At the ML-r2SCAN+rVV10 level, amorphous lanthanum sodium aluminum oxide (Na/(La+Na+Al) = 0.19, Al/(La+Na+Al) = 0.04) (remark: a learned potential made the glass) shows a mean coordination of the cations of 5.89.

At the ML-r2SCAN+U level, V3NbO8 in Cc shows a transverse sound speed of 3.94 km/s.

At the ML-r2SCAN level, Ni2Cu4Al3 in Cmce shows an interband ε2 (3 eV) of 11.7.

At the ML-HSE06 level, Mg2TaN3 in C2/c shows an estimated least direct gap of 3.22 eV.

At the ML-r2SCAN+rVV10 level, SrLa2As3 in P-3m1 shows a daylight through a 10 nm film of 60.0 %.

According to ML-r2SCAN+rVV10, Tl3ZrF7 in P1 has an elastic constant (C66) of 12.1 GPa.

According to ML-r2SCAN, Ca4Ta6AuN7 in R-3m has a mean interband ε2 from 800 to 2500 nm of 31.5.

At the ML-r2SCAN level, NdCuAl3 in I4mm shows a reflectance (550 nm) of 57.3 %.

At the ML-r2SCAN+rVV10 level, MgZn3Se4 in C2 shows a magnetic moment of 0.000 μB/atom.

According to ML-HSE06 + SOC, the InxGa1−xP (x = 0.8125)/InxGa1−xAs (x = 0.625) interface, strained to In0.232Ga0.768As (110) has an estimated first layer's gap of 1.56 eV.

According to ML-r2SCAN, AlSiP3 in Pnma has a distance to the next valence band of 0.014 eV.

At the ML-r2SCAN level, LaIrZn3 in I4mm shows an estimated band gap with spin-orbit coupling of 0.00 eV.

At the ML-r2SCAN shifted to the HSE06 gap level, Yb2Sn2O7 pyrochlore shows an onset of direct absorption at 10 per μm of 4.82 eV.

At the ML-r2SCAN level, Sr2PbO4 in Pbam (at 300 K) shows a frequency below which heat is carried (90%) of 159 cm-1.

At the ML-r2SCAN level, RbMo3O3 in P63/m shows a permittivity at 633 nm (ε1) of 12.0.

At the ML-r2SCAN+U level, Sr2CoO2F2 in I4/mmm shows a transverse sound speed of 3.21 km/s.